Na4SO5 (P-1) / ML-r²SCANh (remark: without LO-TO splitting) / ω_max(Γ): 1033 cm-1
amorphous Si0.61N0.24C0.15 (mass density 2.555 g cm⁻³) / ML-r2SCAN meta-GGA (remark: a learned potential made the glass) / zero-frequency dielectric constant: 14
Ni in contact with InGaAs2(110) / ML-r2SCAN meta-GGA / specific interfacial energy: 0.8 J/m²
MnZn4 (I4/m), (121) surface / ML-r2SCAN meta-GGA / HCOO adsorption energy using the regularized-restored SCAN (r²SCAN) functional: -1.6 eV
ZrC(100)/1L h-BN / ML-r²SCAN+rVV10 / unrelaxed work of adhesion: 0.4 J/m²
K2ZnHfO4 (I-4) / ML-r2SCAN meta-GGA / effective mass of electrons: 0.5 m₀
Ca3MgSe4O16 (Cmcm) / ML-r2SCAN meta-GGA / m_h: 5 m₀
amorphous Si75P15B10 oxide / ML-r²SCAN with HSE06's shift (remark: a learned potential made the glass; this method failed a lab check) / estimated band gap energy by the Tauc method: 8.0 eV